Surrogate-model predictions

monoclinic HfO2, nearest-neighbor pair of an extra, interstitial chromium atom and substitutional tellurium on the oxygen sublattice by ML-estimated HSE06 (remark: shallow levels aren't counted) => transition level above valence band (+7/+6) 0.73 eV